Values estimated by a neural network for real and hypothetical materials (not calculations):

According to ML-DFT-r2SCAN, Ni$_2$AgAl$_3$ (R$\bar{3}$, no. 148) has a bulk resistivity at room temperature of 7.2 μΩ·cm.